Estimated by a model fitted to DFT

Fm-3m KBr(110) on Pnma CaSnO3(001) was studied in estimated r2SCAN+rVV10, where its work of separation W_sep equals 0.5 J m-2.
Within estimated r2SCAN+rVV10, rubidium hexachlorotellurate (100) covered by bismuth orthosilicate (100) is found to have a work of separation W_sep of 0.4 J m-2.
Within estimated r2SCAN+rVV10, magnesium diboride (10-11) covered by TbMg(110) is found to have a work of separation W_sep of 2.2 J m-2.
Within estimated r2SCAN+rVV10, strontium yttrium oxide (001) covered by aluminum arsenide (110) is found to have a work of separation W_sep of 1.1 J m-2.
Within estimated r2SCAN+rVV10, Sr4As2O(001) covered by V3B4(001) (remark: this method failed a lab check: work of separation) is found to have a work of separation W_sep of 1.3 J m-2.
Within estimated r2SCAN+rVV10, ditungsten carbide (111) covered by hexagonal lanthanum(0001) is found to have a work of separation W_sep of 3.4 J m-2.
Pm-3m HfIr3(100) on F-43m GaSb(100) was studied in estimated r2SCAN+rVV10 (remark: this method failed a lab check: work of separation), where its work of separation W_sep equals 3.8 J m-2.
Cu3VS4(110) covered by Co2MnSi(110) was studied in estimated r2SCAN+rVV10 (remark: this method failed a lab check: work of separation), where its work of separation W_sep equals 1.6 J m-2.
YZn(110) covered by titanium aluminide (001) was studied in estimated r2SCAN+rVV10, where its work of separation W_sep equals 3 J m-2.
barium tritelluride (001) covered by ScRh3(100) was studied in estimated r2SCAN+rVV10 (remark: this method failed a lab check: work of separation), where its work of separation W_sep equals 2.5 J m-2.
Within estimated r2SCAN+rVV10, TiGa3(101) covered by bcc tungsten(110) is found to have a work of separation W_sep of 3.9 J m-2.
HfIr3(100) covered by LiGa(100) was studied in estimated r2SCAN+rVV10, where its work of separation W_sep equals 4.1 J m-2.
CaAgP(10-10) covered by 1T'-MoTe2(001) was studied in estimated r2SCAN+rVV10 (remark: this method failed a lab check: work of separation), where its work of separation W_sep equals 0.7 J m-2.
Within estimated r2SCAN+rVV10, strontium chloride (111) covered by Ni3Ge(111) (remark: this method failed a lab check: work of separation) is found to have a work of separation W_sep of 0.5 J m-2.
Within estimated r2SCAN+rVV10, RuGa2(111) covered by LuPd(100) (remark: this method failed a lab check: work of separation) is found to have a work of separation W_sep of 3.2 J m-2.
barium fluoride (111) covered by bismuth iridate (111) was studied in estimated r2SCAN+rVV10 (remark: this method failed a lab check: work of separation), where its work of separation W_sep equals 0.9 J m-2.